ML-DFT (r2SCAN) predicts that AuHfLa (P4/nmm, tetragonal) has an imaginary part of the interband dielectric function at 0.5 eV of 35.4.
ML-r2SCAN+rVV10 with HSE06 band edges gives a Hᵢ center in cesium selenocyanate (Pnma, orthorhombic) (in the growth regime where the defect forms most readily) (remark: further charges may be stable) an energy of formation for net charge 0 with the electron chemical potential at the VBM of 2.14 eV.
ML-DFT (r2SCAN) gives Bi₂MgO₅Sr (P2₁/c, monoclinic) a strongest IR peak position of 329 cm-1.
ML-DFT (r2SCAN) predicts that AgGeO₅SbSr (R3, rhombohedral) has a hole polaron coupling constant (Froehlich alpha) of 5.1.
ML-DFT (r2SCAN) gives HgPb₂S₄Sn (Pc, monoclinic) an estimated direct band gap deformation potential ∂Eg,dir/∂ln V of 1.55 eV.
ML-DFT (r2SCAN) predicts that Ba4Ca2PoO8 (R3) has a crystallographic density Dx of 5.96 g/cc.
ML-r2SCAN+rVV10 gives Sr₃BiN(110) with a RuAl(100) overlayer an interface dipole potential of 2.98 eV.
ML-DFT (r2SCAN) gives a (110)-oriented magnesium bromide surface (Pa3̄, cubic) a scalar surface stress ½ Tr f (positive if tensile) of 0.21 N/m.